Estimates for ideal, clean interfaces

formula & method & remark & interfacial work of separation [J/m2] \\
\hline
NaHoS$_2$(10$\bar{1}$1) on RbLuS$_2$(0001) & ML-estimated r2SCAN+rVV10 & - & 0.5 \\
Ru$_7$B$_3$(0001) on YMg(100) & ML-estimated r2SCAN+rVV10 & - & 4 \\
aluminum diboride (0001) on sodium selenide (110) & ML-estimated r2SCAN+rVV10 & this method failed a lab check: work of separation & 0.7 \\
orthorhombic strontium zirconate (010) on rubidium germanium iodide (100) & ML-estimated r2SCAN+rVV10 & - & 0.7 \\
trigonal silica(01$\bar{1}$1) on lithium cobalt oxide (0001) & ML-estimated r2SCAN+rVV10 & - & 1.3 \\
nickel monosilicide (111) on CaAg(001) & ML-estimated r2SCAN+rVV10 & - & 2.3 \\
niobium(100) on barium chloride (100) & ML-estimated r2SCAN+rVV10 & this method failed a lab check: work of separation & 0.8 \\
Pnnm OsP2(101) on Pa-3 RuSe2(100) & ML-estimated r2SCAN+rVV10 & - & 2.6 \\
YbIn(100) on ScPt$_3$(100) & ML-estimated r2SCAN+rVV10 & - & 3.6 \\
FeCo(110) on magnesium antimonide (01$\bar{1}$1) & ML-estimated r2SCAN+rVV10 & this method failed a lab check: work of separation & 1.8 \\
Cu$_{15}$Si$_4$(110) on silver hexafluoroantimonate (110) & ML-estimated r2SCAN+rVV10 & this method failed a lab check: work of separation & 1.2 \\
I4/mmm Rb2CaH4(001) on F-43m BP(110) & ML-estimated r2SCAN+rVV10 & - & 0.4 \\
cobalt aluminide (110) on silver(110) & ML-estimated r2SCAN+rVV10 & - & 2.5 \\
neodymium antimonide (100) on Ca$_3$PN(100) & ML-estimated r2SCAN+rVV10 & this method failed a lab check: work of separation & 1.3 \\
F-43m GaN(100) on I4/mmm SnF4(001) & ML-estimated r2SCAN+rVV10 & - & 0.9 \\
erbium(0001) on molybdenum diphosphide (010) & ML-estimated r2SCAN+rVV10 & - & 3.4 \\
sodium(100) on ruthenium aluminide (110) & ML-estimated r2SCAN+rVV10 & - & 1.4 \\
P63mc ZnO(11-20) on Pnma Ca2GeO4(010) & ML-estimated r2SCAN+rVV10 & - & 1.2 \\
TaIr$_3$(100) on osmium(0001) & ML-estimated r2SCAN+rVV10 & - & 6.2 \\
R-3 TiNb3O6(10-11) on Fddd Sc2Se3(001) & ML-estimated r2SCAN+rVV10 & - & 1.2 \\
iridium(001)/Si-ended pentatungsten trisilicide (110) stack & ML-estimated r2SCAN+rVV10 & this method has passed no lab check, and failed one on pairs that react & 4.7 \\
FeAl$_6$(001) on Nb$_3$Te(111) & ML-estimated r2SCAN+rVV10 & - & 3.8 \\
lead fluoride (110) on bismuth oxytelluride (103) & ML-estimated r2SCAN+rVV10 & - & 0.4 \\
Fm-3m Co2FeAl(110) on I4/m Nb5Se4(100) & ML-estimated r2SCAN+rVV10 & - & 1.4 \\